Q: What does ML-r2SCAN + spin-orbit coupling give for monoclinic Rb2SrAs2Se6 in C2/m?
A: The SOC-induced spin-splitting parameter α (conduction band) is 0.0000 eV Å.

Task: estimate the ML-DFT-r2SCAN result for trigonal BaMgRhO6 in P312.
Answer: electron DOS effective mass 7.4 mₑ

Q: What does ML-r2SCAN with HSE06 band edges give for a H vacancy (V_H) in triclinic NaCa2Ti3O8(OH) in P-1 (growth conditions giving the lowest defect formation energy) (remark: further charges may be stable)?
A: The formation energy at the VBM for charge state +1 is 0.40 eV.

Task: estimate the ML-r2SCAN+rVV10 result for tetragonal TaAu3 in I4/mmm.
Answer: E_coh 4.84 eV per atom

Task: estimate the ML-r2SCAN with HSE06's shift result for glassy Al0.51Si0.19Y0.18B0.12OxNy (N/(N+O) = 0.32) (remark: a learned potential made the glass; this method failed a lab check).
Answer: refractive index n at λ = 633 nm 1.836

Q: What does ML-r2SCAN + spin-orbit coupling give for cubic Sr3Zn5Sc2O11 in F-43m?
A: The valence-band spin splitting is 0.01 meV.

Task: estimate the ML-r2SCAN+rVV10 result for monoclinic Sc4Se3S3 in P21/m.
Answer: hole eff. mass (c direction) 0.67 mₑ

Q: What does ML-DFT-r2SCAN give for tetragonal WMoSb14 in P4/mmm?
A: The spin polarization at E_F is -1 %.